The numbers that follow are not calculations or measurements: all are machine-learned estimates of what the specified method would give. Some random noise has been added.

Result for an interstitial O atom at the interface of SiGe(110) with an overlayer of Pb (remark: an idealized interface), ML-estimated r2SCAN level, bulk-to-interface segregation energy: -1.21 eV.
For the Hf-on-Al substitution as a nearest neighbour of an extra Sc atom between lattice sites in AlN, the ML-estimated HSE06 pair binding strength (energy by which the neutral pair lies below its separate neutral constituents) is 0.1 eV.
Checked the ML-estimated r2SCAN segregation energy (energy change on moving the dopant from inside the semiconductor to its most stable interface site) for an interstitial N atom sitting between the Pd2Ge film and the Si(111) surface (remark: an idealized interface) and got -1.2 eV.
For a system consisting of silicon with Ni on the Si sublattice sitting right next to a substitutional Zr atom, the ML-estimated HSE06 neutral complex binding energy is about 1.7 eV.
Note on a layer of RuAl(110) on a substrate of β-YF3-type YF3(001) with 0.57 ML of Ti sandwiched between them (remark: not checked against measurements): relaxed film-substrate work of separation with ML-estimated r2SCAN is 1.2 J/m².
